The following values are all machine-learning estimates of the named functional's results, rather than calculations or measurements. Some random noise has been added.

In the case of a monovacancy with one Ga and two Sb substituted in its first shell in α-germanium, the cluster binding energy (isolated neutral vacancy and dopants minus the neutral cluster) from ML-HSE is 3.7 eV.
Checked the ML-HSE complex binding energy (positive if bound) for neutral defects for Al on Si's site next to Al on Si's site in diamond cubic Si (Fd-3m) and got 0.10 eV.
According to ML-r²SCAN+rVV10, the relaxed interfacial work of separation for Au(001)/SiO2(110) (rutile structure) with B at a coverage of 0.42 ML between film and substrate (remark: this method failed a lab check: a work of adhesion's change between two substrates) equals 1.17 J m-2.
For VSi2 on SiGe(001) with substitutional S on the Si site at the interface (remark: an idealized interface), ML-r²SCAN gives the interface segregation energy as -2.6 eV.
For the segregation energy (final minus initial energy as the dopant leaves the semiconductor interior for the best interface site) for substitutional S in the interfacial region of EuSi2/SiGe(001) (remark: an idealized interface), the ML-r²SCAN value is -1.2 eV.
In this work, the segregation energy (energy change on moving the dopant from inside the semiconductor to its most stable interface site) for one F atom in an interstitial position at the interface of Si(110) with an overlayer of Ga (remark: an idealized interface) at the ML-r²SCAN level is -1.6 eV.
Here the work of adhesion (energy per area to part the interface into relaxed surfaces, leaving the impurity where the energy is lower) for the Cr(110)/MgO(001) (rock salt type) boundary decorated with 6.3 S atoms per square nanometre (remark: this method failed a lab check: a work of adhesion's change between two substrates) is given by ML-r²SCAN+rVV10 as 0.5 J m-2.
Evaluating the film-substrate work of separation (including relaxation, with the impurity remaining on the surface where it is more stable) for Ag(111) on IrO2(100) (rutile type) with 1.4e15 atoms/cm² of N trapped beneath the film (remark: not checked against measurements) with ML-r²SCAN gives about 0.2 J m-2.
In the case of a dopant-vacancy complex of composition Sn3V in diamond-cubic germanium (Fd-3m) after capturing a single Ag interstitial, the interstitial trapping energy (energy before capture minus energy after, neutral charge states throughout) from ML-HSE is about 2.43 eV.
We report the ML-r²SCAN segregation energy (dopant energy at the best interface site minus that inside the semiconductor) for B occupying one Si site in the interfacial region of a-Hf2La2O7/Si(001) (remark: an idealized interface; a learned potential made the glass) as -0.4 eV.
ML-HSE | Mn on Si's site next to Mn on Si's site in beta-Si3N4 (P63/m) | association energy (neutral defects, positive = bound) | 1.6 eV
Modelling a complex of a single S atom replacing Mo and an extra O atom on the monolayer at nearest-neighbour separation in ML MoTe2 with ML-HSE, one finds that the pair dissociation energy (energy needed to split the neutral pair into isolated neutral defects) is about 0.4 eV.
The incremental binding energy (separate cluster and interstitial minus the combined complex, all neutral) obtained with ML-HSE for a vacancy with two N on neighbouring lattice sites in diamond cubic Si (Fd-3m) with Ag at an interstitial site attached is about 3.49 eV.
The ML-HSE result for the binding energy of the complex (positive = bound) for neutral defects of the (Cu_i + Sc_i) complex in ZnO is about 0.6 eV.
For the Cl$_{i}$-Zr$_{i}$ complex in diamond cubic Si (Fd$\bar{3}$m, #227), ML-HSE gives the E$_b$ for neutral defects (> 0 is attractive) as 1.12 eV.
In ML-HSE, the pair binding energy (> 0 is attractive) for neutral pair from neutral constituents associated with a pair made of a substitutional Cu impurity at the Si site and a substitutional Ag impurity at the Si site in zinc-blende SiGe (ordered alloy) is 0.34 eV.
Property: pair binding energy (neutral defects, > 0 is attractive); system: an oxygen–scandium defect pair (Oᵢ–Scᵢ) in zinc-blende InP (F4̄3m); ML-HSE value: about 1.7 eV.
